Estimated by a model fitted to DFT

[ML-r2SCAN] CdTe, W on the Cd site paired with a Cd vacancy, q = +2, zinc-blende: migration barrier = 1.78 eV
[ML-predicted HSE06] c-Si, Si monovacancy next to Fe at an interstitial site: association energy for v_Si(-1) + Fe_i(+1) → v_Si–Fe_i(0) = 2.1 eV
[estimated HSE06] monoclinic HfO2, Al_Hf-Cu_i pair (remark: shallow levels aren't counted): 0/-2 charge-state transition energy above the VBM = 5.15 eV
[estimated r2SCAN] InP (F-43m), Al migration by the interstitial mechanism, zinc-blende, charge +3: activation energy for migration = 1.4 eV
[ML-predicted HSE06] cubic GaAs, Se on the As sublattice as a nearest neighbour of substitutional Ti on the Ga site (remark: shallow levels aren't counted): ε(+1/0) referenced to the valence band edge = 1.33 eV
[ML-estimated HSE06] litharge-type SnO, Na_Sn-W_Sn complex: binding energy (positive if they attract) (Fermi level at mid-gap) = 0.59 eV
[ML-HSE06] Hf0.5Zr0.5O2 in hafnia's polar orthorhombic form, with Hf and Zr in alternate (001) planes, Mn substituting for Hf with the Mg-on-Hf substitution as its nearest neighbour (remark: shallow levels aren't counted): E_C − ε(+2/+1) = 5.02 eV
[ML-HSE06] zinc-blende BAs, Sc on the B sublattice paired with a single Sr atom replacing B at nearest-neighbour distance: binding energy (positive if they attract) (between neutral defects) = 0.34 eV
[ML-HSE06] hexagonal La2O3, nearest-neighbour pair of Zn occupying one La site and Si on the La sublattice: pair binding energy at total charge +1 = 0.48 eV
[surrogate HSE06] zinc-blende AlAs, C occupying one As site as a nearest neighbour of the Cu interstitial: binding energy (positive if they attract) (between neutral defects) = 2.74 eV
[ML-estimated HSE06] α-Al2O3, nearest-neighbor pair of titanium in place of one aluminum atom and substitutional iron on the aluminum sublattice: pair binding energy for a Fermi level at the conduction band's bottom = -0.43 eV
[surrogate HSE06] bixbyite Y2O3, complex of H at an interstitial site and one Zn atom in place of a host Y atom at nearest-neighbour separation (remark: shallow levels aren't counted): ε(+1/0) − E_V = 0.8 eV
[ML-predicted HSE06] tetragonal SrTiO3, Sn on Sr's site next to Sn on Ti's site (remark: shallow levels aren't counted): +2/0 thermodynamic level (from VBM) = 2.62 eV
[surrogate r2SCAN] rock-salt MgO, As_int in the +1 charge state: rate-limiting migration barrier = 0.75 eV
[surrogate HSE06] SiGe, ordered as zinc blende (the real alloy is random), In-on-Si substitution as a nearest neighbour of Ga on the Si sublattice (remark: shallow levels aren't counted): ε(-1/-2) referenced to the valence band edge = 0.23 eV
[ML-HSE06] B4 ZnO, nearest-neighbour configuration of the Li_i defect and the Se-on-O substitution: energy lowering upon pairing, Se_O(0) + Li_i(+1) → Se_O–Li_i(+1) = 0.16 eV
[estimated HSE06] cubic BN, nearest-neighbour pair of As on the B sublattice and an extra H atom between lattice sites: binding energy (positive if they attract) (As_B(0) + H_i(0) → As_B–H_i(0)) = 2.16 eV
[ML-HSE06] β-Si3N4 (P63/m), nearest-neighbor pair of substitutional Sb on the Si sublattice and a K atom occupying a Si site (remark: shallow levels aren't counted): location of ε(+1/0) above the valence band edge = 0.78 eV
[estimated HSE06] rhombohedral LaAlO3 (R-3c), substitutional Be on the La site and Y on the Al sublattice on neighbouring sites (remark: shallow levels aren't counted): (+1/0) level measured from the valence band maximum = 0.74 eV
[ML-r2SCAN] ZnS, N on S moving with a neighbouring V_S with charge +1, zinc-blende: migration barrier = 2.06 eV
[ML-estimated HSE06] InGaZnO4 (P2/m), cadmium in place of one indium atom paired with substitutional hafnium on the gallium sublattice, an ordered alloy (remark: shallow levels aren't counted): energy of the +1/0 transition above the valence band top = 0.3 eV
[estimated r2SCAN] GaN, interstitial Zn carrying total charge 0, wurtzite: migration barrier = 0.72 eV
[ML-estimated HSE06] fluorite CeO2, one Sc atom in place of a host Ce atom next to C substituting for Ce (remark: shallow levels aren't counted): thermodynamic charge transition level (+1/0) from the valence band = 1.05 eV
[estimated HSE06] quartz (SiO2) (P3221), Ga occupying one O site as a nearest neighbour of the Cd_Si substitutional defect (remark: shallow levels aren't counted): transition level for +1/0 relative to the VBM = 3.54 eV
[ML-HSE06] 3C-SiC, B on Si's site next to interstitial Cu: binding energy (positive if they attract) (B_Si(-1) + Cu_i(+1) → B_Si–Cu_i(0)) = 1.52 eV
[ML-estimated HSE06] wurtzite AlN (P63mc), Sc on Al's site next to Ta on Al's site: energy gain upon Sc_Al(0) + Ta_Al(0) → Sc_Al–Ta_Al(0) = 0.42 eV
[ML-HSE06] C (Fd-3m), first-neighbour pair formed by W at a site normally held by C and substitutional P on the C site: reaction energy gain for P_C(0) + W_C(0) → P_C–W_C(0) = 1.35 eV
[ML-r2SCAN] GaSb, interstitial Ar atom with charge 0, zinc-blende: migration barrier = 0.99 eV
[ML-predicted r2SCAN] ZrSiO4 (I41/amd), 0 state of Te substituting O and migrating via a O vacancy, zircon-type: rate-limiting migration barrier = 4.21 eV
[surrogate HSE06] rutile GeO2, O-site Se with an adjacent O vacancy with charge +2: activation energy for migration = 2.76 eV
[ML-estimated HSE06] bixbyite Sc2O3, Nb atom occupying a Sc site next to a V_Sc vacancy (remark: shallow levels aren't counted): energy of the +2/-1 transition above the valence band top = 1.33 eV
[surrogate HSE06] wurtzite BeO (P63mc), Hf atom occupying a Be site next to Ta substituting for Be: fixed-charge binding energy for Hf_Be(+2) + Ta_Be(+2) → Hf_Be–Ta_Be(+4) = -2.15 eV